Estimates, from a fitted model

compound | ML-estimated static permittivity
CdSb₂Si | 15.2
Ba₂SO₄ | 12.0
Ca₂LiClO₆ | 11.0
Ca₂NbErO₆ | 27.0
praseodymium orthoborate (PrBO₃) | 14.0
SrCrBO₄ | 9.5
K₃TmTa₂O₈ | 15.4
PrNdO₃ | 25.7
CuCNO | 4.83
Eu2RbTaO6 | 22.4
KSmMoSO₈ (space group #88) | 9.3
Be₀.₇₆Mg₀.₂₄O | 8.1
Mg0.92Ba0.08SiN2 (space group Pna21) | 10.2
Ag3BiTe0.3Se2.7 | 35.6
Ho₂Ga₄O₉ | 12.2
MgZrP2O8 | 8.7
Sr₄SbAsO | 23.5
Fe₂Te₃O₈ | 12.3
TiCuO3 | 19.1
Sr₂EuTm₆NbO₁₅ | 19.2
RbLaNb2O7 | 62
PbSeTiO6 | 43.9
Li₃NbGa₀.₀₂₂₈Fe₀.₀₅₃₂O₄.₁₁₅ | 17.7
Bi₀.₀₈Sm₀.₉₂VO₄ | 13.0
Sn₃(BiS₃)₄ | 40.2
Sr₃CaTa₂O₉ | 25.8
Ba2YbNb0.9Ta0.1Ce0.018O6.036 (space group Fm-3m) | 34.8
GdNdCr₂O₆ | 22.3
BaSr₄Ti₄O₁₃ | 337
Fe₄Si₃S₁₂ | 10.6
palladium(IV) chloride (PdCl₄) | 5.0
SrBi2O4 | 18.2